Rough figures, taken from calculations and perturbed at random

We ran approximate DFT-HSE06 on Al on Si's site next to In on Si's site in diamond cubic Si (Fd-3m) and found that its association energy (positive if bound) for E_F at midgap is 0.08 eV.
When the complex formed by a Li interstitial defect and a Lu-on-Hf substitution (Li(i)–Lu(Hf)) in baddeleyite-type HfO2 is calculated with approximate DFT-HSE06, the association energy (positive if bound) for Lu(Hf)⁰ + Li(i)¹⁺ ⇌ (Lu(Hf)–Li(i))¹⁺ is -0.12 eV.
We ran approximate DFT-HSE06 on the complex formed by a Ti-on-Si substitution and a S-on-C substitution (TiSi–SC) in 4H-SiC and found that its association energy (positive if bound) for S(C)¹⁺ + Ti(Si)⁰ ⇌ (S(C)–Ti(Si))¹⁺ is 1.65 eV.